According to ML-r2SCAN meta-GGA, AgDySe2 (Pnma) has an E_f of -1.43 eV atom⁻¹.
At the ML-r2SCAN meta-GGA level, GaPt3 (Cmce) shows an E_f of -0.44 eV atom⁻¹.